Surrogate-model predictions

Compound & Space group & Case & Functional & Result \\
\hline
hafnon (HfSiO$_4$) & - & Si$_{O}$–Ge$_{Si}$ & ML-estimated HSE06 & binding energy of the complex for neutral pair from neutral constituents (isolated defects minus complex) 1.17 eV \\
Si & - & Be$_{i}$–Sb$_{Si}$ & ML-HSE06 & binding energy of the complex for E$_F$ at midgap (isolated defects minus complex) 0.37 eV \\
Ge & - & Li$_{Ge}$–Au$_{Ge}$ & surrogate HSE06 & binding energy of the complex for Au$_{Ge}^{0}$ + Li$_{Ge}^{1-}$ -> (Au$_{Ge}$-Li$_{Ge}$)$^{1-}$ (isolated defects minus complex) 1.57 eV \\
polar orthorhombic HfO$_2$ & Pca2$_1$ & Fe$_{i}$–S$_{O}$ & estimated HSE06 & binding energy of the complex for neutral pair from neutral constituents (isolated defects minus complex) 0.44 eV \\
rutile (TiO$_2$) & - & S$_{O}$–Be$_{Ti}$ & ML-estimated HSE06 & binding energy of the complex for Be$_{Ti}^{2-}$ + S$_{O}^{4+}$ -> (Be$_{Ti}$-S$_{O}$)$^{2+}$ (isolated defects minus complex) 1.95 eV \\
ZnSe & - & Si$_{Se}$–F$_{Se}$ & ML-estimated HSE06 & binding energy of the complex for F$_{Se}^{1+}$ + Si$_{Se}^{1-}$ -> (F$_{Se}$-Si$_{Se}$)$^{0}$ (isolated defects minus complex) 0.71 eV \\
monoclinic ZrO$_2$ & P2$_1$/c & Cl$_{i}$–Mn$_{Zr}$ & ML-estimated HSE06 & binding energy of the complex for Mn$_{Zr}^{1+}$ + Cl$_{i}^{1+}$ -> (Mn$_{Zr}$-Cl$_{i}$)$^{2+}$ (isolated defects minus complex) 0.42 eV \\
α-quartz SiO$_2$ & - & S$_{O}$–P$_{Si}$ & estimated HSE06 & binding energy of the complex for P$_{Si}^{1-}$ + S$_{O}^{0}$ -> (P$_{Si}$-S$_{O}$)$^{1-}$ (isolated defects minus complex) 1.2 eV \\
InGaZnO4 & P2/m & Hf on In's site next to K on In's site, an ordered alloy & surrogate HSE06 & binding energy of the complex for Hf$_{In}^{1+}$ + K$_{In}^{0}$ -> (Hf$_{In}$-K$_{In}$)$^{1+}$ (isolated defects minus complex) 0.32 eV \\
zinc-blende GaSb & F-43m & Sr on Ga's site next to interstitial Cr & surrogate HSE06 & binding energy of the complex for Sr$_{Ga}^{1-}$ + Cr$_{i}^{2+}$ -> (Sr$_{Ga}$-Cr$_{i}$)$^{1+}$ (isolated defects minus complex) 0.67 eV \\
CdTe & - & Fe$_{i}$–P$_{Te}$ & ML-HSE06 & binding energy of the complex for P$_{Te}^{1-}$ + Fe$_{i}^{0}$ -> (P$_{Te}$-Fe$_{i}$)$^{1-}$ (isolated defects minus complex) 0.25 eV \\
ZrHfO$_4$ & Pc & Hf$_{i}$–Fe$_{Zr}$, an ordered alloy & ML-estimated HSE06 & binding energy of the complex for Fe$_{Zr}^{2-}$ + Hf$_{i}^{0}$ -> (Fe$_{Zr}$-Hf$_{i}$)$^{2-}$ (isolated defects minus complex) 1.58 eV \\
cassiterite (tin dioxide) & - & complex of substitutional Re on the Sn site and a Mn interstitial & ML-estimated HSE06 & binding energy of the complex for Re$_{Sn}^{3+}$ + Mn$_{i}^{3+}$ -> (Re$_{Sn}$-Mn$_{i}$)$^{6+}$ (isolated defects minus complex) -2.71 eV \\
α-Al$_2$O$_3$ & - & W$_{Al}$–S$_{O}$ & ML-estimated HSE06 & binding energy of the complex for S$_{O}^{2+}$ + W$_{Al}^{3+}$ -> (S$_{O}$-W$_{Al}$)$^{5+}$ (isolated defects minus complex) -1.64 eV \\
GaAs & - & Te$_{As}$–Be$_{Ga}$ & ML-predicted HSE06 & binding energy of the complex for Be$_{Ga}^{1-}$ + Te$_{As}^{1+}$ -> (Be$_{Ga}$-Te$_{As}$)$^{0}$ (isolated defects minus complex) 0.48 eV \\
C & Fd-3m & Al on C's site next to Pd on C's site & surrogate HSE06 & binding energy of the complex for Al$_{C}^{0}$ + Pd$_{C}^{1+}$ -> (Al$_{C}$-Pd$_{C}$)$^{1+}$ (isolated defects minus complex) 3.81 eV \\